Estimates, from a fitted model

Columns: ML-estimated fundamental gap [eV]; ML-estimated highest optical phonon frequency [wavenumbers]
K1 Nd1 Se4: 1.63, 240
Si0.97Ge0.03: 1.08, 520
Ge1 O4 Sr2: 5.08, 790
Cs1 Dy1 Hg1 S3: 3.11, 330
As2 Rb2 Se11 Sr1: 1.84, 290
B4 H2 O9 Sr2: 6.35, 2600
Ba1 H8 O8 S1: 6.99, 3200
Nd2Se3S9: 1.95, 450
ZnGa1.6In0.4TeSe3: 2.12, 260
B8 Ba12 Ge17 O58: 5.05, 1100
Mg10NbB6O18F7: 5.13, 1400
Hf1 Mo2 S10 Sn2: 1.18, 410
Cd2 Ge1 Se4: 1.83, 280
Al10 O41 Pr12 Sr8: 5.23, 710
SbTe₀.₉₄Sn₀.₀₆I: 1.12, 180
AlCH5N2Br3: 4.00, 3300